compound & symmetry & system & method & remark & result \\
\hline
Sc$_3$Hf$_4$N$_8$(100) & C2/m & - & ML-r2SCAN+rVV10 & - & work function 2.6 eV \\
Rb2Y2HgSb2F20 & P21/m & neutral Y vacancy, Y-rich & ML-r2SCAN & - & formation energy 16.5 eV \\
Rb$_4$MgCl$_6$ & R$\bar{3}$c & - & ML-r2SCAN+rVV10 & - & shear modulus 11 GPa \\
Ba2HfTiAs4O16 & C2/m & - & ML-r2SCAN & - & electron effective mass 2.7 electron masses \\
MgGeO$_3$(100) & Pnma & from the bulk band edges & ML-r2SCAN+U & - & ionization energy 8.0 eV \\
amorphous Si$_{28.2}$Ba$_{5.4}$Ca$_5$O$_{50.3}$N$_{11}$ & - & - & ML-r2SCAN+rVV10 & a learned potential made the glass & formation energy -2.7 eV/atom \\
Na$_2$HgO$_2$ & I4/mmm & $\mathrm{Li_{Hg}}$ center & ML-DD-RSH-CAM & further charges may be stable & transition level above valence band (0/-1) 2.8 eV \\
Co(0001)/monolayer TiS$_3$ junction & - & - & ML-r2SCAN+rVV10 & - & unrelaxed work of separation 2.5 J/m² \\
amorphous Zr58Pb42 oxide & - & - & ML-r2SCAN+rVV10 & a learned potential made the glass & density 6.6 g/cm³ \\
Cs$_2$Cr(NO$_3$)$_2$F$_2$ & I4$_1$/amd & - & ML-r2SCAN & - & electron effective mass 11 electron masses \\
Zr$_5$Si$_3$(10$\bar{1}$0) on top of CsO(011) & - & - & ML-r2SCAN+rVV10 & this method failed a lab check & work of separation 0.8 J/m² \\
Li2V4O11 & C2/m & (110) surface & ML-r2SCAN & - & surface energy 0.3 J/m² \\
ZrRh & Cmcm & - & ML-r2SCAN & - & mean linear thermal expansion at 300 K 8 ppm/K \\
LuZnC$_2$ & Amm2 & - & ML-r2SCAN & - & predicted band gap 0.0 eV \\
KAlZrSn$_2$Ta$_2$O$_{13}$ & P2$_1$ & - & ML-HSE06 & - & predicted band gap 4.9 eV \\
amorphous Si-Zr-K-La-O (cation ratio Si:Zr:K:La = 75:11:9:5) & - & - & ML-r2SCAN+rVV10 & a learned potential made the glass & formation energy -3.1 eV/atom \\
CaLa3P4 & Pm-3m & - & ML-r2SCAN+rVV10 & - & predicted band gap 0.0 eV \\
ScTa on top of a-Al$_2$O$_3$ & - & - & ML-r2SCAN & a learned potential made the glass; this method failed a lab check & effective work function 3.5 eV \\
amorphous Al-Si-La-O (cation ratio Al:Si:La = 67:22:11) & - & - & ML-HSE06 & a learned potential made the glass & predicted gap with tail states 5.5 eV \\
MgF$_4$ & I4$_1$/a & - & ML-r2SCAN+U and HSE06 & - & electronic permittivity 2.2 \\
P21/m Ta2Se3(10-1) on Fm-3m BGe2(111) & - & - & ML-r2SCAN+rVV10 & this method failed a lab check & work of separation 0.7 J/m² \\
amorphous Ge-Se-As (27 at.% Se and 26 at.% As, balance Ge) & - & - & ML-r2SCAN+D3 & a learned potential made the glass & predicted gap without tail states 1.3 eV \\
RbMg$_{30}$Mo$_{12}$Bi$_4$ & Fmmm & - & ML-r2SCAN & - & formation energy 0.0 eV per atom \\
Zr$_4$Ta$_3$Pt & P4/mmm & - & ML-r2SCAN & - & predicted band gap 0.0 eV \\